Surrogate-model predictions

According to ML-predicted HSE, Ni migration by the interstitial mechanism in HfSiO4 (I41/amd) (zircon-type, charge +1) has a migration barrier of 0.46 eV.

At the estimated r²SCAN level, Fe diffusing interstitially in Si (+3 charge state) shows a migration barrier of 0.92 eV.

At the ML-HSE level, vacancy-mediated S diffusion on the Te sublattice in ZnTe (+1 charge state) shows a migration barrier of 1.81 eV.

At the surrogate HSE level, N migration by the interstitial mechanism in HfO2 (P21/c) (monoclinic, charge +1) shows a migration barrier of 2.47 eV.

According to ML-predicted HSE, Te migration by the interstitial mechanism in TiO2 (P42/mnm) (rutile, charge +2) has a migration barrier of 1.27 eV.

According to ML-estimated r²SCAN, Se diffusing interstitially in garnet Y3Al5O12 (Ia-3d) (neutral) has a migration barrier of 0.77 eV.

According to surrogate r²SCAN, S migration by the interstitial mechanism in Y2O3 (Ia-3) (bixbyite, charge +2) has a migration barrier of 1.77 eV.

According to ML-estimated r²SCAN, Hf diffusing interstitially in AlN (+2 charge state) has a migration barrier of 2.01 eV.

At the estimated HSE level, vacancy-mediated Nb diffusion on the Ca sublattice in fluorite-type CaF2 (Fm-3m) (+1 charge state) shows a migration barrier of 2.87 eV.